67.5SnO$_2$·20.5Ga$_2$O$_3$·12WO$_3$ glass
functional: ML-r2SCAN with HSE06's shift
remark: a learned potential made the glass; this method failed a lab check
estimated optical gap E$_{opt}$ from Tauc extrapolation: 3.1 eV